Q: What does an ML model of the study of a defect (r2SCAN, against HSE06's band edges) give for a substitutional N impurity at the O site (NO) in Sm2MgPdO6 [P21/c] (remark: further charges may be stable)?
A: The ΔEf of the defect at midgap under optimal growth conditions for its formation is 4.70 eV.

Q: What does ML-r2SCAN give for RbK2OI [P4/mmm]?
A: The shear modulus is 12.4 GPa.

Q: What does ML-r2SCAN give for SrMg2Al2N4 [Cm]?
A: The CBM effective mass is 0.39 m_e.

Q: What does ML-G0W0 with spin-orbit coupling give for GaGeH3CO3 [P-1]?
A: The estimated E_gap is 6.80 eV.

Q: What does ML-r2SCAN+rVV10 give for tetragonal Nb4N5(001) covered by polar orthorhombic ZrO2(110) (remark: this method failed a lab check)?
A: The work of interfacial separation is 2.17 J m⁻².

Q: What does ML-r2SCAN+rVV10 with HSE06 band edges give for P42/nmc ZrO2(001) on F-43m AlP(110)?
A: The valence band offset of ZrO2 with respect to AlP is -3.21 eV.

Task: estimate the ML-r2SCAN result for K3ZrCo6Si8 [Fddd].
Answer: shear modulus 29.8 GPa

Q: What does ML-r2SCAN+rVV10 with HSE06 band edges give for Co(0001) on CaMoO4(112) (scheelite structure)?
A: The Schottky barrier height for electrons is 0.75 eV.

Task: estimate the ML-r2SCAN result for the HfSiO4/NiCo interface (remark: a learned potential made the glass).
Answer: W_sep (unrelaxed) 1.11 J m⁻²

Task: estimate the ML-r2SCAN+rVV10 result for Zr3LaN [P6/mmm].
Answer: estimated E_gap 0.00 eV

Task: estimate the ML-HSE06 result for SrFe2S4 [I4/m].
Answer: estimated E_gap 2.29 eV

Task: estimate the ML-r2SCAN+rVV10 with HSE06 band edges result for cubic ZrB12(111) on a hexagonal BeO(10-10) substrate (remark: this method failed a lab check).
Answer: Schottky barrier height for electrons 4.88 eV